Approximate values: calculated results with some random noise added.

At the approximate HSE06 hybrid DFT level, the energy at the Ge site in bulk Si$_{0.75}$Ge$_{0.25}$ relative to the main interface site for S substituting for Ge or Si at the Si/Si$_{0.75}$Ge$_{0.25}$(001) interface (incorporated dose: 1.66x10^14 at/cm2) (remark: the alloy is an ordered stand-in) is 0.00 eV.
Within approximate r2SCAN meta-GGA, the pair binding energy for P$_{\mathrm{Si}}^{•}$ + O$_{\mathrm{i}}^{×}$ ⇌ (P$_{\mathrm{Si}}$-O$_{\mathrm{i}}$)$^{•}$ (> 0 is attractive) for P$_{\mathrm{Si}}$–O$_{\mathrm{i}}$ in zinc blende Si$_{0.5}$Ge$_{0.5}$ (atomically ordered alloy) (remark: P_Si–O_i(+1) can rearrange into a lower defect; P_Si(+1) can rearrange into a lower defect) comes to about 0.70 eV.
The metastable transition level ε(3+/2+) measured down from the CBM obtained with approximate HSE06 hybrid DFT for N$_{\mathrm{O}}$–Ta$_{\mathrm{Hf}}$ in monoclinic HfO$_{2}$ is about 4.4 eV.
Approximate HSE06 hybrid DFT | S diffusing interstitially in bixbyite Y$_{2}$O$_{3}$ (#206, q=+2) | migration barrier for 3D diffusion | about 1.7 eV
Q: What is the approximate r2SCAN+rVV10 with HSE06 band edges CBM of CaPtF$_{6}$ relative to PtO$_{2}$ for R-3 CaPtF6(12-32) on Pnnm PtO2(010)? A: 0.7 eV.
The value we adopt for the approximate r2SCAN with HSE06 band edges n-SBH of W/Ga$_{2}$AsP(110) (remark: this method failed a lab check: a barrier's change between two contacts on one III–V crystal; this method failed a lab check: a barrier's change between two nitrides or other such compounds on Si or Ge) is about 0.58 eV.
For the n-SBH for Zr$_{3}$Ga$_{2}$/c-BN(110) (remark: this method failed its lab check), the approximate r2SCAN with HSE06 band edges value is 3.10 eV.
